- BaGeWO$_{6}$ in No. 150: ML-DFT-r2SCAN highest polar longitudinal frequency 816 cm-1
- CuGaCr$_{4}$S$_{8}$ in No. 14: ML-r²SCAN and HSE06 highest polar longitudinal frequency 417 cm-1